Estimates, from a fitted model

ML-estimated Hill shear modulus [GPa]:
cubic Mg0.7Zn0.3S (space group #225) | 47.5
TaC0.8415O0.1485 | 174
Mn2ZnSi | 66
Ti2CO0.6S0.4 | 137
La2Ge | 26.2
CdN2 | 27.3
Si0.99Co0.01 | 61
Nb3.73Co9.27 | 90
orthorhombic EuSm2O4 (space group #62) | 57
trigonal YFeTeO6 (space group #147) | 69
Ti3Si0.87Ge0.13C2 | 140
Ti2In2O7 | 85
BaSiSO6 | 40.6
ScCoSn | 56
W5Sn | 112
tetragonal Na3AlO3 (space group #136) | 31.7
As0.9975B0.0025 | 32.2
Eu0.9Sr0.1 | 8.6
ZrMoFe0.85Co0.15 | 57
B2PtC2 | 100
Ca3Bi2 | 20.0
ScNbFe2Sb2 | 59
Cs4CaI3Br3 | 6.4
As2Pd0.9Mn0.1O6 | 77